crystalline AuZrC2 on amorphous Al2O3
functional: ML-r²SCAN
remark: a learned potential made the glass
work of separation W_sep without relaxation: 1.68 J m⁻²

orthorhombic Ba2GeO4 [Pna2_1, No. 33], interstitial H
functional: an ML model of the study of a defect (r2SCAN, against HSE06's band edges)
remark: further charges may be stable
defect formation enthalpy at mid-gap EF under the growth conditions most favourable to the defect: 0.68 eV